Estimated by a model fitted to DFT

Crystal, Method, Work per unit area to separate the interface into two free surfaces [J/m2]
P6/mmm NbAu2(11-20) on Pm-3m AuZn(111), ML-r2SCAN+rVV10, 2.7